Machine-learning estimates, not calculations

When Pm3̄m FeCo (110) on I4/mmm In (101) is calculated with surrogate r2SCAN+rVV10, the work of separation is 2.49 J/m². When P63mc CdSe(11-20) on I4/mmm Bi2O2Te(112) is calculated with surrogate r2SCAN+rVV10, the work of separation is 0.36 J/m². When Pm3̄m YAg (110) on Pbca HfO₂ (010) is calculated with surrogate r2SCAN+rVV10 (remark: this method failed a lab check: work of separation), the work of separation is 1.83 J/m². When P6/mmm YSi₂ (101̄0) on P2₁/c Pt₅Se₄ (001) is calculated with surrogate r2SCAN+rVV10, the work of separation is 1.65 J/m². When Fm-3m NdSe(100) on Pm-3m ZrRh3(110) is calculated with surrogate r2SCAN+rVV10, the work of separation is 2.85 J/m². When Fm3̄m ErSb (100) on Fd3̄m ZnCr₂O₄ (100) is calculated with surrogate r2SCAN+rVV10 (remark: this method failed a lab check: work of separation), the work of separation is 2.07 J/m². When F4̄3m AlP (111)A on Fm3̄m BaF₂ (111) is calculated with surrogate r2SCAN+rVV10, the work of separation is 1.03 J/m². When Pm3̄m Cu₃Au (110) on P6₃mc GaN (112̄0) is calculated with surrogate r2SCAN+rVV10 (remark: this method failed a lab check: work of separation), the work of separation is 1.8 J/m². We ran surrogate r2SCAN+rVV10 on Pn-3m Ag2O(110) on P21/m TiS3(10-1) and found that its work of separation is 0.97 J/m². We ran surrogate r2SCAN+rVV10 on Fm3̄m PtIn₂ (111) on P3₁21 BeF₂ (101̄0) (remark: this method failed a lab check: work of separation) and found that its work of separation is 0.44 J/m². When R3̄m PdCoO₂ (011̄5) on Fm3̄m HgPo (110) is calculated with surrogate r2SCAN+rVV10, the work of separation is 1.9 J/m². We ran surrogate r2SCAN+rVV10 on P6₃/mcm Hf₅Si₃ (0001) on Cmcm LaRh (010) and found that its work of separation is 2.31 J/m². When Fdd2 Ag₂O₃ (010) on P4₂/nmc HfO₂ (100) is calculated with surrogate r2SCAN+rVV10, the work of separation is 2.39 J/m². When P3̄m1 Nd₂O₃ (0001) on I4/mmm Sr₄As₂O (001) is calculated with surrogate r2SCAN+rVV10, the work of separation is 0.69 J/m². We ran surrogate r2SCAN+rVV10 on Pnma CaZrO₃ (100) on Pm3̄m KMgH₃ (110) and found that its work of separation is 2.01 J/m². When P6₃/mmc Ru₂B₃ (101̄1) on P6/mmm TiB₂ (101̄1) is calculated with surrogate r2SCAN+rVV10, the work of separation is 4.7 J/m².